crystal	symmetry	method	resistivity times mean free path along best axis [×10⁻¹⁶ Ω m²]
monoclinic Pd₆AgAs	C2/m	ML-r²SCAN	12.3
AmOCl	P4/nmm	ML-r²SCAN	174
orthorhombic V₂Ag	Fmmm	ML-r²SCAN	9.2
tetragonal Y₅NiAu₄	P4/mmm	ML-r²SCAN	11.3
MgPtIn2	P-1	ML-r²SCAN	13.0
rhombohedral Ti₂Pd₂Mg	R3̄m	ML-r²SCAN	15.6
orthorhombic V₃ZnAl	Cmcm	ML-r²SCAN	13.3
hexagonal ScCu₂Au₉	P6/mmm	ML-r²SCAN	12.0
monoclinic Ir₃Sn₄	C2/m	ML-r²SCAN	11.5
orthorhombic TaPt₆Mn₅	Cmmm	ML-r²SCAN	17.7
TaNbAl2Sn4	P4mm	ML-r²SCAN	24.8
rhombohedral Rh₂IrIn₄	R3̄m	ML-r²SCAN	12.0
hexagonal Zr₆Zn₆Pd₄PtAu	P6̄2m	ML-r²SCAN	10.6
orthorhombic Ca₈Ga₂Sn	Pbam	ML-r²SCAN	55.8
orthorhombic BaZnSn₂Ir₂Rh₂	Amm2	ML-r²SCAN	15.3
monoclinic Ru₃Zn	C2/m	ML-r²SCAN	6.66
monoclinic In₅PTe₅	C2/m	ML-r2SCAN+rVV10	19.4
rhombohedral MnTa₃Te₆	R3	ML-r²SCAN	42.6
orthorhombic Hf₂AuGa₃	Fmmm	ML-r²SCAN	16.9
tetragonal MgAl	P4/nmm	ML-r²SCAN	7.9
tetragonal Na₄RuGe	P4/nmm	ML-r²SCAN	19.4
hexagonal Y₃RhMg₂In₃	P6̄2m	ML-r²SCAN	13.5
trigonal Sn₃P₂Sb	P3̄m1	ML-r²SCAN	10.7
LaMgIn2	R-3m	ML-r²SCAN	20.0